Surrogate-model predictions

When Hf(0001) on ZrO2(111) (baddeleyite structure) is calculated with ML-predicted r2SCAN+rVV10 (remark: this method failed a lab check: a work of adhesion's change between two substrates), the work of separation is 2.37 J m⁻².
When cubic dysprosium dihydride (111) on a cubic calcium oxide (100) substrate is calculated with ML-predicted r2SCAN+rVV10 (remark: this method failed a lab check: work of separation), the work of separation is 0.56 J m⁻².
When a film of gallium (010) on lead tungstate (001) (scheelite type) is calculated with ML-predicted r2SCAN+rVV10 (remark: this method failed a lab check: a work of adhesion's change between two substrates), the work of separation is 0.5 J m⁻².
When cubic thorium mononitride (100) on a rock-salt potassium fluoride (100) substrate is calculated with ML-predicted r2SCAN+rVV10 (remark: this method failed a lab check: work of separation), the work of separation is 1.07 J m⁻².